According to ML-r²SCAN+rVV10, the (001) surface of NaZn2InTe4 [I-42m] (from the bulk band edges) has an E$_{vac}$ − E$_{VBM}$ of 5.23 eV.